Surrogate-model predictions for real and hypothetical materials (not first-principles results)

β-Al0.75In0.25GaO3/β-Al0.5Ga1.5O3 on β-Al0.25Ga1.75O3(001) was studied in an ML model of a dielectric-dependent hybrid + SOC (remark: this method failed a lab check), where its hole barrier from the first layer into the second equals -0.04 eV.
Within an ML model of a dielectric-dependent hybrid + SOC, β-Al0.5In0.25Ga1.25O3/β-(AlxGa1−x)2O3 (x = 0.75) on β-Ga2O3(010) (remark: this method failed a lab check) is found to have a hole barrier from the first layer into the second of 0.23 eV.
KNbO3/PbTixGe1−xO3 (x = 0.5) on SrSnO3(001) was studied in an ML model of a dielectric-dependent hybrid + SOC (remark: this method failed a lab check), where its hole barrier from the first layer into the second equals -0.71 eV.
SrZrO3/LaAl0.75Y0.25O3 on GdScO3(001) was studied in an ML model of a dielectric-dependent hybrid + SOC (remark: this method failed a lab check), where its hole barrier from the first layer into the second equals -0.48 eV.
Within an ML model of a dielectric-dependent hybrid + SOC, SrSnO3/SrZrO3 on BaSnO3(001) (remark: this method failed a lab check) is found to have a hole barrier from the first layer into the second of -0.06 eV.
β-AlGaO3/β-AlInxGa1−xO3 (x = 0.5) on β-Al0.5In0.25Ga1.25O3(010) was studied in an ML model of a dielectric-dependent hybrid + SOC (remark: this method failed a lab check), where its hole barrier from the first layer into the second equals 0.05 eV.
Within an ML model of a dielectric-dependent hybrid + SOC, PbHfO3/CaZrxTi1−xO3 (x = 0.75) on LaAl0.5Ga0.5O3(001) (remark: this method failed a lab check) is found to have a hole barrier from the first layer into the second of 1.25 eV.
CaSn0.25Ti0.75O3/NaTa0.5Nb0.5O3 on GdScO3(001) was studied in an ML model of a dielectric-dependent hybrid + SOC (remark: this method failed a lab check), where its hole barrier from the first layer into the second equals -0.10 eV.
Within an ML model of a dielectric-dependent hybrid + SOC, PbHfO3/KTaO3 on Y0.5Bi0.5Sc0.5Lu0.5O3(001) (remark: this method failed a lab check) is found to have a hole barrier from the first layer into the second of 0.81 eV.
Within an ML model of a dielectric-dependent hybrid + SOC, β-AlInxGa1−xO3 (x = 0.5)/β-(AlxGa1−x)2O3 (x = 0.375) on β-Al0.5Ga1.5O3(001) (remark: this method failed a lab check) is found to have a hole barrier from the first layer into the second of 0.18 eV.
LaAlO3/AgTaO3 on AgTaO3(001) was studied in an ML model of a dielectric-dependent hybrid + SOC (remark: this method failed a lab check), where its hole barrier from the first layer into the second equals -0.53 eV.
Within an ML model of a dielectric-dependent hybrid + SOC, LaGa0.75Sc0.25O3/NaSbO3 on SrSnO3(001) (remark: this method failed a lab check) is found to have a hole barrier from the first layer into the second of 0.48 eV.
Within an ML model of a dielectric-dependent hybrid + SOC, LaAlO3/BaxSr1−xHfO3 (x = 0.5) on Ba0.5Sr0.5HfO3(001) (remark: this method failed a lab check) is found to have a hole barrier from the first layer into the second of 0.61 eV.
Within an ML model of a dielectric-dependent hybrid + SOC, LaScO3/Sr0.5Pb0.5Zr0.5Ti0.5O3 on PrScO3(001) (remark: this method failed a lab check) is found to have a hole barrier from the first layer into the second of -0.88 eV.
KxAg1−xNbO3 (x = 0.5)/SrxPb1−xHfO3 (x = 0.5) on SrHfO3(001) was studied in an ML model of a dielectric-dependent hybrid + SOC (remark: this method failed a lab check), where its hole barrier from the first layer into the second equals -0.40 eV.
Within an ML model of a dielectric-dependent hybrid + SOC, β-Al1.25In0.5Ga0.25O3/β-(AlxGa1−x)2O3 (x = 0.25) on β-Al0.75Ga1.25O3(010) (remark: this method failed a lab check) is found to have a hole barrier from the first layer into the second of -0.17 eV.